Estimates, from a fitted model

Columns: ML-estimated Debye temperature [K]; ML-estimated heat of formation [eV per atom]; ML-estimated room-temperature thermal conductivity [W/(m K)]; ML-estimated volume per atom [Å³]
Ge2 Mn2 Ru3 370, -0.30, 6.6, 13.74
Pr0.8Bi0.2HO 290, -2.17, 1.89, 14.34
Mg1.96Sr0.04Si0.9Sn0.1 520, -0.23, 3.96, 22.0
Cd0.9Mg0.1 (P63/mmc) 180, -0.03, 53, 21.3
YGePt 280, -1.16, 15.2, 19.09
Ir1 Pd7 280, 0.04, 55, 14.63
Co2 Nb1 Sb1 310, -0.29, 13.8, 14.41
Ca1 Ni1 Sb1 280, -0.73, 21.8, 21.8
As10 In3 Re3 300, -0.15, 3.33, 19.89
Cu41 Zr8 350, -0.13, 19.4, 13.39
Cd1 Pd1 Tm1 210, -0.70, 24.1, 20.8
Ni0.71Co0.29Sb2S4 240, -0.36, 1.16, 21.3
O11 Sr1 V4 (P-1) 420, -2.57, 1.87, 12.93
As1 Li1 Ni1 O4 (Pnma) 520, -1.72, 4.04, 10.67
Sb3Ge6.8Ga0.2 250, 0.03, 7.4, 24.0
P1 Se2 160, -0.16, 2.84, 26.8